# A fitted model's guesses for known or invented materials (not first-principles results)

BaTa₃₆Re₁₀P₄ in P4/mmm, no. 123, (102) surface by ML-r2SCAN+rVV10 => surface energy σ 2.95 J/m^2
ordered KMg₀.₅Cd₀.₅Sb in P-4m2, no. 115 by ML-r2SCAN+rVV10 => effective mass of holes 0.54 mₑ
La₄Au₃In in P4/mmm, no. 123 by ML-r²SCAN => rigidity modulus 19.5 GPa
TiCaB4 in P6/mmm, (0001) surface by an ML model of the study of adsorption in HSE06 (starting from r2SCAN's structures) => E_ads(H) from HSE06 -1.00 eV
Ga₁₇O₂₁N₃ in P1, no. 1, point defect V(N) by ML-HSE06 (remark: further charges may be stable) => (+/0) CTL above the VBM 3.61 eV
Sr2CrO4 in I4/mmm by ML-r2SCAN+U and HSE06 => high-frequency dielectric constant ε∞ 4.69
Mg(10-10)/single-layer ZrSe₃ contact by ML-r2SCAN+rVV10 with HSE06 band edges (remark: this method failed a lab check) => n-type SBH 0.17 eV
Nb(110)/CrB-type VB(101) interface by ML-r2SCAN+rVV10 (remark: this method failed a lab check) => separation work 4.76 J/m^2
Ca6TeRuO10 in Fm-3m by ML-HSE06 => estimated band gap 1.92 eV
Ba₄As₂Se in I23, no. 197 by ML-r2SCAN+rVV10 => conduction-band effective mass 0.57 mₑ
bct indium metal, dilute limit of Rh doping by ML-r²SCAN => E_sol relative to the pure solute element -0.12 eV
Fm-3m PbF2(111) on Pa-3 SrN2O6(111) by ML-r2SCAN+rVV10 with HSE06 band edges => valence band offset of PbF₂ with respect to SrN₂O₆ 1.76 eV
Hf₉Zr₂TiC₁₂ in P-42₁m, no. 113 by ML-r2SCAN+rVV10 => rigidity modulus 193 GPa
Sr₂LiGeHN₃ in P4/mbm, no. 127 by ML-r²SCAN => estimated band gap 1.67 eV
In₀.₃₇₅Al₀.₁₈₇₅Ga₀.₄₃₇₅As/InAs interface on InP(001) by ML-HSE06 + spin-orbit coupling (remark: this method failed a lab check) => conduction band offset of InAs with respect to In₀.₃₇₅Al₀.₁₈₇₅Ga₀.₄₃₇₅As -0.41 eV
praseodymium cuprate (Pr₂CuO₄) in I4/mmm, no. 139 by ML-r2SCAN+U (remark: 4f levels left out) => estimated band gap 0.95 eV
Hf4AlGaO2 in P-6m2 by ML-r²SCAN => ωp 3.76 eV
CuGaO2 in R-3m, C on O's site by ML-r2SCAN with HSE06 band edges (remark: further charges may be stable) => (0/-) CTL above the VBM 1.21 eV
ordered Ni₄Zn₃Sn₀.₅Ge₀.₅ in C2/m, no. 12 by ML-r²SCAN => ωp 5.35 eV
NaSbO3/CaZrO3 on Ba0.5Pb0.5TiO3(001) by an ML model of a dielectric-dependent hybrid + spin-orbit coupling (remark: this method failed a lab check) => conduction band offset of CaZrO₃ with respect to NaSbO₃ 3.48 eV
Ca₃Ti₂O₇ in Fmm2, no. 42 by ML-r²SCAN => B0 151 GPa
TlS3Br in P-1 by ML-r2SCAN+rVV10 => formation energy per atom -0.29 eV per atom
LaCu₄As₃ in P4/mmm, no. 123 by ML-r²SCAN => estimated band gap 0.00 eV
non-crystalline Si–N (68 at.% Si and 32 at.% N, density 2.386 g/cm³) by ML-r2SCAN+rVV10 (remark: a learned potential made the glass) => E_form -0.40 eV per atom
Dy₃GaS₆ in Cmc2₁, no. 36, point defect Ga(S) by ML-r2SCAN with HSE06 band edges (remark: further charges may be stable; 4f levels left out) => (+/0) CTL above the VBM 2.06 eV
Ni₄RuGa₅ in P4/mmm, no. 123, (113) surface by ML-r²SCAN => surface energy σ 1.56 J/m^2
ordered Zn₃HgTe₄.₅S₀.₅ in Fmm2, no. 42 by ML-HSE06 with spin-orbit coupling where it matters, averaged at 300 K, over all directions => direction-averaged hole mass from HSE06 0.45 mₑ
Pd3Se4 in I4132 by ML-r2SCAN+rVV10 => estimated band gap 0.00 eV
Mg₂Mn₂Nb₂O₉ in P-3c1, no. 165 by ML-r2SCAN+U (remark: without LO-TO splitting) => highest optical phonon frequency at Γ 778 cm^-1
TaSi₂/β-Ga₂O₃(100) Schottky contact by ML-r2SCAN with HSE06 band edges (remark: this method failed a lab check) => n-type SBH 0.38 eV
Sc3AsSe in P4/nmm, (112) surface by ML-r²SCAN => surface energy σ 0.92 J/m^2
non-crystalline La₀.₄₆Ta₀.₂₈Si₀.₂₆O₁.₉₁ by ML-r²SCAN (remark: a learned potential made the glass) => E_form -3.34 eV per atom